# Approximate values from a learned model for known or invented materials (not calculations)

| crystal | space group | functional | result |
|---|---|---|---|
| RuAl(110) on YAlO3(010) (orthorhombic perovskite structure) | - | ML-r2SCAN+rVV10 with HSE06 band edges | electron barrier 3.89 eV |
| LaNa₂Te₄Y | P2/m, #10 | ML-HSE06 | estimated band gap 1.86 eV |